# Output of a DFT surrogate for real and hypothetical materials

| Crystal | Functional | Remark | Refractive index at 633 nm |
|---|---|---|---|
| 78TiO2-15SrO-7SiO2 glass (mol%) | ML-r2SCAN with HSE06's shift | a learned potential made the glass; this method failed a lab check | 2.211 |